Crystal & Method & Valence offset (film less substrate) [eV] \\
\hline
P$\bar{6}$2m NaO(10$\bar{1}$0)/F$\bar{4}$3m LiAlSi(110) interface & ML-r2SCAN+rVV10 with HSE06 band edges & -2.74 \\